Rb2AgAuF6 (I4/mmm, no. 139)
functional: ML-r2SCAN
hole mass: 0.8 m_e

Li5MgSbTe2 (P3m1)
functional: ML-r2SCAN+rVV10
formation energy: -1.0 eV/atom

In0.75Ga0.25As0.8125Sb0.1875/In0.875Al0.125As0.875Sb0.125 heterojunction on InP(001)
functional: ML-HSE06 + spin-orbit coupling
remark: this method failed a lab check
hole barrier from the first layer into the second: 0.1 eV

rhombohedral InF3 (10-11)/orthorhombic KAuO2 (011) interface
functional: ML-r2SCAN+rVV10
remark: this method failed a lab check
work of separation: 1.0 J/m²